At the ML-r²SCAN with HSE06 band edges level, ZrZn2 on H-terminated diamond(001) (remark: this method failed a lab check) shows a φ_Bn of 4.9 eV.
At the ML-r²SCAN with HSE06 band edges level, YAg on Si(001), with segregated Se (remark: this method failed a lab check) shows a φ_Bn of 0.1 eV.